formula, space group, functional, result
Mo11PtSi12, P3, "ML-r2SCAN, quasi-harmonic to first order", mean linear thermal expansion at 300 K by r2SCAN 6.8 10⁻⁶/K
NdGaSe4, P4/nmm, "ML-r2SCAN+rVV10, quasi-harmonic to first order", mean linear thermal expansion at 300 K by r2SCAN 13.9 10⁻⁶/K
SrPaB8, I-42m, "ML-r2SCAN, quasi-harmonic to first order", mean linear thermal expansion at 300 K by r2SCAN 5.3 10⁻⁶/K
TiInB, P-3m1, "ML-r2SCAN, quasi-harmonic to first order", mean linear thermal expansion at 300 K by r2SCAN 10.9 10⁻⁶/K
Mg3V2O8, P1, ML-r2SCAN meta-GGA, mean linear thermal expansion at 300 K 9.1 ppm/K
LaIrIn4, Pmma, ML-r2SCAN meta-GGA, mean linear thermal expansion at 300 K 12.7 ppm/K
Ta8O, I4/mmm, ML-r2SCAN+U, mean linear thermal expansion at 300 K 6.0 ppm/K
face-centered cubic Sm, -, "ML-r2SCAN, quasi-harmonic to first order", mean linear thermal expansion at 300 K by r2SCAN 8.9 10⁻⁶/K
Ti4Ni3PtSi16, C2, "ML-r2SCAN, quasi-harmonic to first order", mean linear thermal expansion at 300 K by r2SCAN 8.8 10⁻⁶/K
ScFe3As2Se, Cmcm, "ML-r2SCAN+rVV10, quasi-harmonic to first order", mean linear thermal expansion at 300 K by r2SCAN 13.4 10⁻⁶/K
Sc6Cu13Ge3Ru2, I213, ML-r2SCAN meta-GGA, mean linear thermal expansion at 300 K 12.9 ppm/K
Mg3TiGa12Ag5, Pm, "ML-r2SCAN, quasi-harmonic to first order", mean linear thermal expansion at 300 K by r2SCAN 19.3 10⁻⁶/K